ML-r2SCAN+rVV10 gives AlSn$_{2}$Sb in I-42d, no. 122 an elastic constant (C11) of 75 GPa. ML-r²SCAN predicts that Ba$_{6}$CuRu in P-31c, no. 163 has a spin polarisation at Fermi level of -3 %. ML-r2SCAN+rVV10 predicts that the Ba$_{2}$Nb$_{5}$O$_{9}$ (001) (P4/mmm)/LaSe (100) (Fm-3m) interface has a shortest distance across of 2.49 Å. ML-r²SCAN predicts that TiC$_{8}$ in P6/mmm, no. 191 has a rms Fermi velocity of 6.07 ×10⁵ m/s.